Machine-learning estimates, not calculations

crystal  method  remark  W_sep [J/m²]
ZrGeTe4 (010) [Cmc21] with a KI (110) [Fm-3m] overlayer  estimated r2SCAN+rVV10  -  0.16
P63/mmc PtSn(10-11) on Fm-3m ThGe(100)  estimated r2SCAN+rVV10  -  2.68
P63/mcm Hf5Ge3(10-11) on Pm-3m NiAl(110)  estimated r2SCAN+rVV10  -  2.99
Ni (100) [Fm-3m] with a Sn (110) [I41/amd] overlayer  estimated r2SCAN+rVV10  -  2.94
film of Au (001) on YB-terminated YB2 (11−21)  estimated r2SCAN+rVV10  this method has passed no lab check, and failed one on pairs that react  2.71
Pm-3m TmTl(110) on P-6m2 MoC(11-20)  estimated r2SCAN+rVV10  -  3.32
Al2O3 (100) [C2/m] with a LaOF (001) [P4/nmm] overlayer  estimated r2SCAN+rVV10  -  0.88
I4/mcm Co2B(110) on P63/mmc Lu(10-11)  estimated r2SCAN+rVV10  -  4.68
ZrTe3 (001) [P21/m] with a Zr3Al3C5 (0001) [P63/mmc] overlayer  estimated r2SCAN+rVV10  -  1.63
MoTe2 (0001) [P63/mmc] with a NbAu2 (10-10) [P6/mmm] overlayer  estimated r2SCAN+rVV10  this method failed a lab check: work of separation  1.42
P21/m NbSe3(001) on Cmcm Sr2Ta2O7(010)  estimated r2SCAN+rVV10  this method failed a lab check: work of separation  0.31
Ba2Nb5O9 (001) [P4/mmm] with a CoB (001) [Pnma] overlayer  estimated r2SCAN+rVV10  -  1.96
LaPt2 (111) [Fd-3m] with a Hf2Si (001) [I4/mcm] overlayer  estimated r2SCAN+rVV10  -  3.39
AgCl (110) [Fm-3m] with a ZrSe3 (001) [P21/m] overlayer  estimated r2SCAN+rVV10  -  0.58
P63/mmc CrSb(10-10) on P4/mmm MnAl(001)  estimated r2SCAN+rVV10  -  2.6
Pa-3 MgSe2(110) on Fd-3m C(110)  estimated r2SCAN+rVV10  -  1.88
PdGa (100) [P213] with a ZrTe (10-10) [P-6m2] overlayer  estimated r2SCAN+rVV10  -  0.89
YGe3 (010) [Cmcm] with a ThRh3 (110) [Pm-3m] overlayer  estimated r2SCAN+rVV10  -  4.45
TiW (111) [Fd-3m] [bcc (111)] with a Rh (110) [Fm-3m] overlayer  estimated r2SCAN+rVV10  -  6.8
CuTe (001) [Pmmn] with a Cs (100) [Im-3m] overlayer  estimated r2SCAN+rVV10  -  0.87
film of Ce (111) on NbSi2 (0001)  estimated r2SCAN+rVV10  this method has passed no lab check, and failed one on pairs that react  3.1
film of Ga (010) on LaInO3 (100)  estimated r2SCAN+rVV10  this method failed a lab check: a work of adhesion's change between two substrates  1.47
PbTe (100) [Fm-3m] with an Os (0001) [P63/mmc] overlayer  estimated r2SCAN+rVV10  this method failed a lab check: work of separation  1.86
film of Ga (010) on BiOCl (001)  estimated r2SCAN+rVV10  this method failed a lab check: a work of adhesion's change between two substrates  0.32